ML-r2SCAN+U+rVV10 gives Ag2Mn3Br6Cl2 (space group R-3m) a mean electron mass of 0.35 electron masses. ML-r²SCAN gives NpCe2O6 (space group P-3m1) a mean electron mass of 11.4 electron masses. ML-r²SCAN gives CaBeNiH4 (space group P213) a mean electron mass of 1.91 electron masses. ML-r2SCAN+rVV10 gives CaSb2F8 (space group P1) a mean electron mass of 1.43 electron masses. ML-r²SCAN gives aluminium arsenite (space group P6322) a mean electron mass of 1.12 electron masses. ML-r2SCAN+U predicts that CrLaBa2O6 (space group C2/m) has a mean electron mass of 1.55 electron masses. ML-r²SCAN gives Y14Ca11O32 (space group C2) a mean electron mass of 0.61 electron masses. ML-HSE06 with spin-orbit coupling where it matters, over all directions gives SrGa12O19 (space group P63/mmc) a mean electron mass of 0.29 electron masses. ML-r2SCAN+rVV10, without spin-orbit coupling, over all directions gives AlScTe3 (space group P2) a mean electron mass of 0.87 electron masses. ML-r²SCAN gives Sr3Ga10TiO20 (space group C2/m) a mean electron mass of 1.21 electron masses. ML-r2SCAN+rVV10 gives C4Ga2N2NiO5S (space group P21) a mean electron mass of 16.9 electron masses. ML-r²SCAN predicts that Sn2Pd2TaLa (space group Pmn21) has a mean electron mass of 0.71 electron masses. ML-r²SCAN gives SmRbP2S7 (space group C2) a mean electron mass of 1.18 electron masses. ML-r2SCAN+rVV10 gives C6H16N6O6 (space group P-1) a mean electron mass of 7.3 electron masses. ML-r2SCAN+rVV10 predicts that In7Se10 (space group R32) has a mean electron mass of 0.260 electron masses. ML-r²SCAN gives TiCuRbSe3 (space group P21/m) a mean electron mass of 1.26 electron masses.